Please note that all values here are machine-learned estimates of the indicated method's results, not actual calculations or measurements. Some random noise has been added.

ML-predicted r2SCAN+rVV10 puts the interfacial work of separation for In(101) on BaWO4(001) (scheelite structure) with Ti at an areal density of 10.0 nm^-2 between them (remark: this method failed a lab check: a work of adhesion's change between two substrates) at 1.6 J/m².
In the case of the Ag(001)/baddeleyite-type ZrO2(-111) junction incorporating B at a dose of 1.1e15 cm^-2 (remark: this method failed a lab check: a work of adhesion's change between two substrates), the work of separation (relaxed, with the impurity staying on whichever surface gives the lower energy) from ML-predicted r2SCAN+rVV10 is about 1.2 J/m².
With the ML-predicted HSE06 functional, the defect-pair binding energy (all species neutral, positive for attraction) for crystalline InGaZnO4, with Ga and Zn ordered in rows containing substitutional W on the In site and a vacant O site as nearest neighbours works out to -0.6 eV.
Q: What is the ML-predicted HSE06 pair binding strength (energy by which the neutral pair lies below its separate neutral constituents) for Si (Fd-3m) with substitutional Zr sitting right next to substitutional Nb on the Si site? A: 2.7 eV.
Modelling a dopant-vacancy complex of composition InGa3V in silicon (remark: all defects neutral) with ML-predicted HSE06, one finds that the total binding energy is 5.85 eV.
Next is an interstitial Ni atom attached to a vacant site bordered by two Zn in substitutional positions in silicon, where ML-predicted HSE06 puts the neutral-interstitial binding energy at about 2.11 eV.
The value we adopt for the ML-predicted r2SCAN interface segregation energy (referenced to the dopant inside the semiconductor, negative if the best interface site attracts it) of C occupying one Si site at the interface of amorphous Ta0.6Si0.4O2.3 on Si(001) (remark: an idealized interface; a learned potential made the glass) is -1.1 eV.
For Pt(001) deposited over an amount of Si equivalent to 0.59 ML on LiTaO3(10-10) (lithium niobate structure) (remark: not checked against measurements), the work of separation (relaxed separated slabs minus the joined interface, per unit area, with the impurity on its preferred side) expected from ML-predicted r2SCAN is 1.0 J/m².
The relaxed work of adhesion obtained with ML-predicted r2SCAN+rVV10 for the Pd(111)/ζ-Fe2N-type Mo2C(101) stack with 7.1 atoms of C per square nanometre between the layers (remark: this method has passed no lab check, and failed one on pairs that react) is about 2.26 J/m2.
For Pd(111) deposited over a sheet density of 3.5e14 Si atoms per cm² on MoB(112) (α-MoB structure) (remark: this method has passed no lab check, and failed one on pairs that react), the relaxed separation work expected from ML-predicted r2SCAN+rVV10 is 3.4 J/m².
The ML-predicted HSE06 number for the association energy (energy released on pairing, with all species neutral) of the Ru-on-Hf substitution next to an extra Ni atom between lattice sites in monoclinic HfO2 is 4.9 eV.
